Estimates, from a fitted model

For each compound: ML-estimated E_g [eV]; ML-estimated bulk modulus B [GPa]; ML-estimated Young's modulus E [GPa]; ML-estimated enthalpy of formation ΔH_f [eV/atom]; ML-estimated Debye temperature [K]
SbTeFe = 0.17 90 174 -0.17 356
Rb0.25Li0.75F = 11.26 42 61 -3.12 416
Ir3Sn2RbSe9 = 0.91 33 46.0 -0.53 168
Na3K2Sb3O7 = 3.41 30 45.1 -1.72 273
ZnRb3Nd3Te7 = 1.83 24 35.6 -1.43 158
Tm1.7Sc0.3O3 = 5.62 160 191 -3.95 419
Na2Zr0.67Hf0.33Br6 = 3.50 13 17.6 -1.74 144
Be2BaP2 = 1.17 66 114 -0.85 431